Machine-learning estimates, not calculations

Calculations on Pm-3n Nb3Sn(100) on P4/nmm CaHCl(001) with estimated r2SCAN+rVV10 (remark: this method failed a lab check: work of separation) yield a work of separation of 0.47 J/m².
With estimated r2SCAN+rVV10, we obtain for Ibam Ba2ZnSb2(110) on P63mc CdS(10-10) a work of separation of 0.6 J/m².
With estimated r2SCAN+rVV10, we obtain for Pb(111) on Ta2O5(111) (B-type pentoxide structure) (remark: this method failed a lab check: a work of adhesion's change between two substrates) a work of separation of 0.41 J/m².
Calculations on P213 PdGa (100)/Fm-3m Ir (100) with estimated r2SCAN+rVV10 yield a work of separation of 3.91 J/m².
Calculations on the scheelite-type SrMoO4 (112)/Ta (110) interface with estimated r2SCAN+rVV10 (remark: this method failed a lab check: a work of adhesion's change between two substrates) yield a work of separation of 1.9 J/m².
Calculations on I4/mcm Ta5Ge3 (101)/P63/mmc AgCoO2 (0001) with estimated r2SCAN+rVV10 (remark: this method failed a lab check: work of separation) yield a work of separation of 2.66 J/m².
Calculations on Immm Nb3B4 (001)/Cmcm HfSi2 (010) with estimated r2SCAN+rVV10 yield a work of separation of 4.27 J/m².
Calculations on P63/mmc AuSn (0001)/Pm-3m ThRh3 (111) with estimated r2SCAN+rVV10 yield a work of separation of 2.69 J/m².
With estimated r2SCAN+rVV10, we obtain for the FeB-type TiSi (210)/La (001) interface (remark: this method has passed no lab check, and failed one on pairs that react) a work of separation of 2.14 J/m².
Calculations on the scheelite-type BaWO4 (001)/Al (001) interface with estimated r2SCAN+rVV10 (remark: this method failed a lab check: a work of adhesion's change between two substrates) yield a work of separation of 0.64 J/m².
With estimated r2SCAN+rVV10, we obtain for Pnma IrGe(001) on P42/mnm TiO2(101) (remark: this method failed a lab check: work of separation) a work of separation of 1.01 J/m².
Calculations on Pm-3m PdCu3(111) on P63/mmc Tc(10-10) with estimated r2SCAN+rVV10 yield a work of separation of 4.07 J/m².